Approximate values from a learned model for possibly hypothetical materials (not simulated directly)

SrHfO3/PbSnxTi1−xO3 (x = 0.5), pseudomorphic on Sr0.5Pb0.5Zr0.75Ti0.25O3(001)
functional: an ML model of a dielectric-dependent hybrid+SOC
remark: this method failed a lab check
conduction band offset E_c(PbSn0.5Ti0.5O3) − E_c(SrHfO3): -2.03 eV